Surrogate-model predictions

rock salt MgO, Mg-vacancy-assisted migration of Mg-site Re, q = +3 | ML-DFT (r2SCAN) | migration barrier 3.7 eV
wurtzite GaN, migration of the W interstitial, q = +6 | ML-DFT (r2SCAN) | migration barrier 2.06 eV
zinc blende ZnTe, Zn-vacancy-assisted migration of Zn-site Si, q = 0 | ML-estimated hybrid DFT (HSE06) | migration barrier 1.94 eV
tetragonal ZrO2, migration of the Co interstitial, q = 0 | surrogate hybrid DFT (HSE06) | migration barrier 1.39 eV
C54 TiSi2, Si-vacancy-assisted migration of Si-site Mn | ML-estimated DFT (r2SCAN) | migration barrier 1.21 eV
ordered zinc blende Si0.5Ge0.5, migration of the Mn interstitial, q = +3 | surrogate hybrid DFT (HSE06) | migration barrier 0.87 eV
BN in F-43m, Au migration by the interstitial mechanism, zinc-blende, charge 0 | ML-estimated DFT (r2SCAN) | migration barrier 0.9 eV
bulk 2H-WSe2, migration of the Zr interstitial, q = +2 | estimated hybrid DFT (HSE06) | migration barrier 1.74 eV
4H-SiC, Si-vacancy-assisted migration of Si-site Cl, q = 0 | estimated DFT (r2SCAN) | migration barrier 4.92 eV
garnet Al5Y3O12, migration of the As interstitial, q = +5 | surrogate hybrid DFT (HSE06) | migration barrier 1.75 eV
InP in F-43m, C migration by the vacancy mechanism, zinc-blende, on P's site, paired with a vacancy of P, charge +2 | ML-estimated hybrid DFT (HSE06) | migration barrier 2.26 eV
TiO2 in P42/mnm, Co migration by the interstitial mechanism, rutile, charge +2 | ML-predicted hybrid DFT (HSE06) | migration barrier 0.81 eV